| crystal | space group | system | theory | remark | result |
|---|---|---|---|---|---|
| MnNi intermetallic | #129 | - | ML-r²SCAN, from the Fermi surface | - | mean plasma frequency 4.54 eV |
| Ca8Al16SiS2O40 | #2 | point defect V_{S} | ML-hybrid DFT (HSE06) | further charges may be stable | transition level above valence band (+1/0) 2.03 eV |